cubic Ni(100)/monoclinic CuAl(001) by ML-r2SCAN+rVV10 → work function of Ni minus that of CuAl 0.78 eV
cubic Pt(111)/tetragonal ZrSiSe(001) by ML-r2SCAN+rVV10 → work function of Pt minus that of ZrSiSe 0.90 eV
trigonal V6C5(0001)/cubic HfMo2(110) by ML-r2SCAN+rVV10 → work function of V6C5 minus that of HfMo2 1.61 eV
cubic CuS2(110)/hexagonal La(0001) by ML-r2SCAN+rVV10 → work function of CuS2 minus that of La 2.02 eV
cubic ScPt3(110)/cubic Ca(100) by ML-r2SCAN+rVV10 → work function of ScPt3 minus that of Ca 2.06 eV
tetragonal MoO2(100)/tetragonal WSi2(101) by ML-r2SCAN+rVV10 → work function of MoO2 minus that of WSi2 1.03 eV
tetragonal Ta2Ni(211)/cubic HoTe(100) by ML-r2SCAN+rVV10 → work function of Ta2Ni minus that of HoTe 1.17 eV
orthorhombic Ni2Si(001)/cubic NdSb(100) by ML-r2SCAN+rVV10 → work function of Ni2Si minus that of NdSb 0.75 eV
P21/c Pt5Se4(001) on Fm-3m Au(111) by ML-r2SCAN+rVV10 → work function of Pt5Se4 minus that of Au 0.07 eV
rhombohedral Sb(0001)/tetragonal Sn(101) by ML-r2SCAN+rVV10 → work function of Sb minus that of Sn 0.04 eV
monoclinic CuAl(10-1)/cubic NbN(100) by ML-r2SCAN+rVV10 → work function of CuAl minus that of NbN 1.27 eV
cubic Fe3Al(111)/cubic MgAg(100) by ML-r2SCAN+rVV10 → work function of Fe3Al minus that of MgAg -0.25 eV
Pm-3m FeNi3(110) on P6/mmm LaGa2(10-11) by ML-r2SCAN+rVV10 → work function of FeNi3 minus that of LaGa2 0.65 eV
P63/mmc TaS2(0001) on P6/mmm LaCu2(0001), fit 2 by ML-r2SCAN+rVV10 → work function of TaS2 minus that of LaCu2 2.51 eV
rhombohedral SrSn2As2(0001)/tetragonal FePt(100) by ML-r2SCAN+rVV10 → work function of SrSn2As2 minus that of FePt -0.87 eV
P42/mnm TaO2(100) on Fm-3m TaN(100) by ML-r2SCAN+rVV10 → work function of TaO2 minus that of TaN 1.44 eV
hexagonal Re(10-11)/cubic YB6(111) by ML-r2SCAN+rVV10 → work function of Re minus that of YB6 0.82 eV
trigonal NiTe2(0001)/hexagonal Zr5Si3(10-10) by ML-r2SCAN+rVV10 → work function of NiTe2 minus that of Zr5Si3 1.20 eV
hexagonal YGa2(10-11)/tetragonal NbRu(101), lattice match 4 by ML-r2SCAN+rVV10 → work function of YGa2 minus that of NbRu -0.36 eV
P4132 Mo3Al2C(110) on Im-3m W(111) by ML-r2SCAN+rVV10 → work function of Mo3Al2C minus that of W -0.05 eV
cubic TiW(100) [bcc (100)]/hexagonal Mg(0001) by ML-r2SCAN+rVV10 → work function of TiW minus that of Mg 0.01 eV
cubic ErMg(100)/rhombohedral Bi(01-12) by ML-r2SCAN+rVV10 → work function of ErMg minus that of Bi -1.12 eV
cubic LaPd3(110)/cubic Pt(111) by ML-r2SCAN+rVV10 → work function of LaPd3 minus that of Pt -1.80 eV
hexagonal Co(0001)/hexagonal Pd2Si(11-21) by ML-r2SCAN+rVV10 → work function of Co minus that of Pd2Si 0.01 eV
cubic LaZn(110)/trigonal Co2AlSi2(11-20) by ML-r2SCAN+rVV10 → work function of LaZn minus that of Co2AlSi2 -1.78 eV
cubic CoSi(110)/trigonal PtSe2(0001) by ML-r2SCAN+rVV10 → work function of CoSi minus that of PtSe2 0.21 eV
cubic ScAs(100)/hexagonal Ru(10-11) by ML-r2SCAN+rVV10 → work function of ScAs minus that of Ru -0.77 eV
orthorhombic PtGe2(010)/cubic PrPt2(100), lattice match 3 by ML-r2SCAN+rVV10 → work function of PtGe2 minus that of PrPt2 0.91 eV
Fm-3m TaC(100) on Im-3m Ra(100) by ML-r2SCAN+rVV10 → work function of TaC minus that of Ra 1.29 eV
cubic Nb(100)/tetragonal TiAl(110) by ML-r2SCAN+rVV10 → work function of Nb minus that of TiAl -0.42 eV
Pnma TiSi(110) on P63/mmc ScTe(10-13) by ML-r2SCAN+rVV10 → work function of TiSi minus that of ScTe 0.80 eV
cubic Pd3Sn(111)/cubic ScAl3(111) by ML-r2SCAN+rVV10 → work function of Pd3Sn minus that of ScAl3 0.40 eV